Properties predicted by machine learning for materials that may not exist (not simulated directly):

ML-HSE06 predicts that Nb$_{2}$Sr$_{6}$O$_{11}$ (space group P1) has an ion-clamped dielectric constant of 3.55.

ML-r²SCAN gives gallium fluoride (space group Fm-3m) a r2SCAN-calculated ε$_{inf}$ of 2.04.